Crystal, Space group, Functional, Result
Ge2As2H7, P3m1, ML-DFT-r2SCAN, high-frequency dielectric constant ε_∞ (r2SCAN) 3.95
SnAt2, P63mc, ML-r2SCAN and r2SCAN+rVV10, high-frequency dielectric constant 8.5